crystal; space group; theory; ε2^inter(0.5 eV)
Ni4ZnAl; Immm, orthorhombic; ML-r²SCAN; 73
RuZn3MgY5; C2/m, monoclinic; ML-r²SCAN; 62
InSr3; P-62m, hexagonal; ML-r²SCAN; 30.1
Hf4PdGe2; Cmmm; ML-r²SCAN; 54
CuSnZn2Sr; P4/nmm, tetragonal; ML-r²SCAN; 46
In4Ag6Mg; P-6m2, hexagonal; ML-r²SCAN; 116
Rh2NiSr8; P-1, triclinic; ML-r²SCAN; 51
Al2Ag8Sc; C2/m, monoclinic; ML-r²SCAN; 80